Machine-learning estimates, not calculations

tetragonal O₃SrTi, substitutional zinc on the strontium site complexed with iron in an interstitial position by ML-predicted HSE06 => binding energy of the complex (Zn_{Sr}⁰ + Feᵢ⁺³ → (Zn_{Sr}-Feᵢ)⁺³, positive = bound) 0.8 eV
bixbyite In2O3 in Ia-3, vacancy of In next to interstitial Li by ML-HSE06 => binding energy of the complex (V_{In}⁺¹ + Liᵢ⁺¹ → (V_{In}-Liᵢ)⁺², positive = bound) 0.56 eV